Q: What does ML-r2SCAN+rVV10 give for the C30H28Cr2N6O10(001) surface (P-1) (from the bulk band edges)?
A: The ionization energy is 5.15 eV.

Q: What does ML-r2SCAN+rVV10 give for the CaBiAgSe3(113) surface (P21/m) (from the bulk band edges)?
A: The ionization energy is 4.80 eV.

Q: What does ML-r²SCAN give for the ZnCr2ZrSe6(001) surface (I41/amd) (from the bulk band edges)?
A: The ionization energy is 5.55 eV.

Q: What does ML-HSE06 give for the MgZn2N2(01-11) surface (P-3m1) (from the bulk band edges)?
A: The ionization energy is 3.92 eV.